Machine-learning estimates.

BaPdTe (space group I4_1md, no. 109), (100) surface plane | ML-BEEF-vdW, on RPBE's structures | energy of adsorption E_ad of chlorine at the BEEF-vdW level -1.71 eV
VRuRh6Ir (space group Cmmm), (201) surface | ML-r2SCAN | work function Φ 5.02 eV
La3Mg7In4 (space group C2/m, no. 12) | ML-r2SCAN | predicted electronic band gap 0.00 eV
Si-terminated W5Si3-structured Mo5Si3(110) with a Tl(0001) overlayer | ML-r2SCAN+rVV10 (remark: this method failed a lab check) | work of separation W_sep 1.24 J m-2
Sc35Cr5S32 (space group P321, no. 150) | ML-PBEsol | bulk modulus B 105 GPa
CaAu2Ge2 (space group I4/mmm) | ML-r2SCAN | ħω_p 5.82 eV
columbite-type NiNb2O6, Nb(i) defect | ML-DD-RSH-CAM (remark: further charges may be stable) | (0/+) level relative to the valence band maximum 4.07 eV
ZrSc7Bi3Sb5 (space group I4_1/amd, no. 141) | ML-r2SCAN+rVV10 | formation energy -1.00 eV/atom
monolayer MoSSe (Se side down) on NiTe2 | ML-r2SCAN+rVV10 | energy per unit area to separate the interface into unrelaxed slabs 0.30 J m-2
RbCuAl2Te4 (space group Ama2, no. 40) | ML-HSE06 | formation energy -0.71 eV/atom
BaMn2(PO4)2 (space group C2, no. 5) | ML-r2SCAN+U | conduction-band effective mass 0.53 mₑ
junction between HgxCd1−xTe (x = 0.5625) and MgTe, pseudomorphic on Hg0.625Zn0.375Te(001) | ML-HSE06 + SOC (remark: this method failed a lab check) | hole barrier from the first layer into the second layer 1.04 eV
rock salt-structured NaCl(001) with an Al(001) overlayer | ML-r2SCAN+rVV10 with HSE06 band edges | electron Schottky barrier 3.25 eV
a-HfSiO4 with a crystalline Hf3ZrC4 metal gate | ML-r2SCAN (remark: a learned potential made the glass) | work per unit area to separate the interface without relaxation 1.25 J m-2
WNi4Ru (space group Cmmm, no. 65) | ML-r2SCAN | formation energy 0.02 eV/atom
NiTe (space group P63/mmc) | ML-r2SCAN (remark: without LO-TO splitting) | maximum zone-center phonon frequency (no LO-TO splitting) 192 cm^-1
P21/c La2SiO5(010) on F-43m NbRuSb(110) | ML-r2SCAN+rVV10 with HSE06 band edges | hole barrier from the film into the substrate -3.61 eV
SrLaAlTcO6 (space group P2/m, no. 10), (10-1) surface plane | ML-r2SCAN+U | surface energy 1.61 J m-2
Zr3Pd2InN (space group Fd-3m) | ML-HSE06 | predicted electronic band gap 0.00 eV
Ba2SrF6 (space group Immm, no. 71) | ML-HSE06 | predicted electronic band gap 8.70 eV
Y5B3 (space group P6_3/mcm, no. 193) | ML-r2SCAN | bulk modulus B 64 GPa
Ba2CaIn2O6 (space group P2_1, no. 4) | ML-r2SCAN | ε_inf 3.99
cubic InP(100) covered by cubic Ir(110) | ML-r2SCAN+rVV10 (remark: this method failed a lab check) | work of separation W_sep 3.92 J m-2
cubic SrTiO3(110) deposited on tetragonal AlInAs2(100) [zincblende (110)], fit 2 | ML-r2SCAN+rVV10 with HSE06 band edges | hole barrier from the film into the substrate -3.21 eV
K2PbSnF2Cl4 (space group P2_1/c, no. 14), (010) surface plane | ML-r2SCAN+rVV10 | surface energy 0.24 J m-2
Ga8SbAs7 (space group F-43m, no. 216), In(Ga) defect, in the growth environment that most promotes this defect | ML-r2SCAN with HSE06 band edges (remark: further charges may be stable) | formation energy for E_F in the middle of the band gap 0.10 eV
two-layer HfNCl slab | ML-r2SCAN+rVV10 (remark: this method failed a lab check) | ideal work of separation 0.251 J m-2
olivine-type Mn2GeTe4 | ML-r2SCAN+rVV10 | bulk modulus B 41.1 GPa
amorphous Ta76Pt24 oxide | ML-r2SCAN (remark: a learned potential made the glass) | static k value 18.3
junction between BiGaO3 and AgTaxNb1−xO3 (x = 0.5), pseudomorphic on KTaO3(001) | an ML model of a dielectric-dependent hybrid + SOC (remark: this method failed a lab check) | hole barrier from the first layer into the second layer 0.14 eV
KIn3Cl4 (space group R3m, no. 160) | ML-r2SCAN+rVV10 | hole effective mass m_p* 0.75 mₑ
LaCuS2 (space group Pnma, no. 62), Cu(i) defect, in the growth environment that most promotes this defect | ML-r2SCAN with HSE06 band edges (remark: further charges may be stable) | formation energy for E_F in the middle of the band gap 0.56 eV